bilayer CdI2O6 | ML-r2SCAN+rVV10 (remark: this method failed a lab check) | energy per unit area required to separate the layers 0.79 J/m^2
AlO2Br homobilayer | ML-r2SCAN+rVV10 (remark: this method failed a lab check) | energy per unit area required to separate the layers 0.30 J/m^2
FeBr2 homobilayer | ML-r2SCAN+rVV10 (remark: this method failed a lab check) | energy per unit area required to separate the layers 0.21 J/m^2
RuOCl2 homobilayer | ML-r2SCAN+rVV10 (remark: this method failed a lab check) | energy per unit area required to separate the layers 0.27 J/m^2
Sr(OH)2 homobilayer | ML-r2SCAN+rVV10 (remark: this method failed a lab check) | energy per unit area required to separate the layers 0.48 J/m^2
Nb3Cl8 homobilayer | ML-r2SCAN+rVV10 (remark: this method failed a lab check) | energy per unit area required to separate the layers 0.23 J/m^2
bilayer PdS2 | ML-r2SCAN+rVV10 (remark: this method failed a lab check) | energy per unit area required to separate the layers 0.40 J/m^2
VO(OH)2 homobilayer | ML-r2SCAN+rVV10 (remark: this method failed a lab check) | energy per unit area required to separate the layers 0.93 J/m^2
ZrTe5 homobilayer | ML-r2SCAN+rVV10 (remark: this method failed a lab check) | energy per unit area required to separate the layers 0.27 J/m^2
Bi2S3 homobilayer | ML-r2SCAN+rVV10 (remark: this method failed a lab check) | energy per unit area required to separate the layers 0.27 J/m^2
bilayer WScCl5 | ML-r2SCAN+rVV10 (remark: this method failed a lab check) | energy per unit area required to separate the layers 0.20 J/m^2
CrCu2S4 homobilayer | ML-r2SCAN+rVV10 (remark: this method failed a lab check) | energy per unit area required to separate the layers 0.32 J/m^2
Sb4Te3S3 homobilayer | ML-r2SCAN+rVV10 (remark: this method failed a lab check) | energy per unit area required to separate the layers 0.30 J/m^2
CrAgP2S6 homobilayer | ML-r2SCAN+rVV10 (remark: this method failed a lab check) | energy per unit area required to separate the layers 0.25 J/m^2
MoCu2S4 homobilayer | ML-r2SCAN+rVV10 (remark: this method failed a lab check) | energy per unit area required to separate the layers 0.28 J/m^2
SrB2Se6 homobilayer | ML-r2SCAN+rVV10 (remark: this method failed a lab check) | energy per unit area required to separate the layers 0.35 J/m^2